Formula & Theory & Remark & Schottky barrier to the conduction band [eV] \\
\hline
TaPd2 on GaAs(110) & ML-r2SCAN with HSE06 band edges & this method failed a lab check & 0.59 \\
YPt$_3$ on an AlN(0001) substrate & ML-r2SCAN with HSE06 band edges & this method failed a lab check & 2.98 \\
RuB$_2$ on a β-Ga$_2$O$_3$(001) substrate & ML-r2SCAN with HSE06 band edges & this method failed a lab check & 0.30 \\
MoNi$_4$ on a ZnO(000-1) substrate & ML-r2SCAN with HSE06 band edges & this method failed a lab check & 0.04 \\
ScGe on InP(001) & ML-r2SCAN with HSE06 band edges & this method failed a lab check & 0.16 \\
Au5Sn on AlN(000-1) & ML-r2SCAN with HSE06 band edges & this method failed a lab check & 3.39 \\
YCo$_5$ on a 3C-SiC(100) substrate & ML-r2SCAN with HSE06 band edges & this method failed a lab check & 0.42 \\
ZrW$_2$ on a β-Ga$_2$O$_3$(100) substrate & ML-r2SCAN with HSE06 band edges & this method failed a lab check & 0.23 \\